Values estimated by a neural network for materials that may not exist (not first-principles results).

At the ML-r²SCAN level, tetragonal Ba₂Co₄GeSb₃ [P-4m2, tetragonal] shows a Debye temperature of 271 K.
At the ML-r²SCAN level, orthorhombic AgCuCo [Imm2, orthorhombic] shows a Debye temperature of 307 K.